# Estimates from a network trained on simulations for real and hypothetical materials

crystal  space group  functional  hole effective mass mp* [mₑ]
hexagonal InSrSbO  P6_3mc  ML-DFT (r2SCAN)  0.40
TeO3  Cmcm  ML-DFT (r2SCAN)  2.66
C7H10Br6O4  C2/c  ML-r2SCAN+rVV10  6.0
H22C35NF11  Cc  ML-r2SCAN+rVV10  8.6